Estimates, from a fitted model

For each compound: ML-estimated Debye temperature Θ_D [K]; ML-estimated bulk modulus K [GPa]; ML-estimated thermal conductivity k [W/mK]; ML-estimated melting point [K]; ML-estimated thermal expansion coefficient [10⁻⁶/K]
monoclinic Mg(ClO$_{3}$)$_{2}$ (#4) 314 20.8 2.39 520 37
NdNiC 311 131 10.1 1700 9
CeMo$_{2}$Sn$_{2}$C 282 128 9.8 1800 9
Bi$_{1.43}$Sb$_{0.57}$S$_{3}$ 194 34.3 0.73 960 17
K$_{2}$Ca$_{5}$Sb$_{3}$O$_{12}$F$_{3}$ 430 87 2.24 1900 14
Yb2Cd 151 31.2 22.8 980 21
BaY$_{2}$ 161 22.5 5.6 1200 14
Mo4.25Re0.75Si3 463 248 12.7 2300 7.9
tetragonal CaZr$_{2}$As$_{2}$ (#139) 312 83 12.4 2200 12
YbAuNi$_{4}$ 301 158 25.6 1600 13
SrAu$_{5}$As$_{3}$ 155 74 12.8 1000 18
MnNb$_{2}$Zn 351 162 16.0 1600 10
Ta2V3.61Si0.39 347 202 10.7 2200 7.7
Hf$_{0.9}$Ta$_{0.1}$ 192 105 14.4 2200 7.1
P$_{5}$Au$_{6}$ 189 83 6.7 950 12
Al4LaSi2Pd 408 95 19.4 1500 11
LaGa$_{2}$Pt 253 101 13.3 1500 13
Zn$_{2}$Cu$_{5}$O$_{6}$ 328 113 4.07 1400 8
Zr$_{3}$Os$_{7}$ 333 289 11.2 2800 6.4
Mg$_{3}$Cr$_{2}$I$_{18}$ 126 14.5 0.73 640 29
orthorhombic SbNiSe$_{3}$ (#62) 200 42.3 1.48 910 14
AsAuO4 201 24.2 7.0 770 17
Ca2Co6P5 469 123 26.6 1600 12
YOIn 264 78 21.3 1700 17